Estimates, from a fitted model

Columns: ML-estimated high-frequency dielectric constant; ML-estimated band gap [electronvolts]; ML-estimated coefficient of thermal conductivity [W/(cm K)]
MgGeP2: 8 2.08 0.215
Ce2Cu2GeO7: 4.7 2.07 0.0324
KPb4BrO4: 4.7 2.88 0.0104
Mg2O7Si2Sr (C2/c): 2.6 6.99 0.0245
EuGaSi3O9: 2.7 4.20 0.0447
Cs2ZrAsWCl7: 3.8 1.29 0.0061
BrCl5: 3.7 2.82 0.0097
KGaS2: 4.1 3.65 0.0277